Estimates from a network trained on simulations:

At the ML-r2SCAN+rVV10 level, trigonal LiV2Br6 in #162 shows a Fermi-surface rms average of v_F of 0.75 ×10⁵ m/s.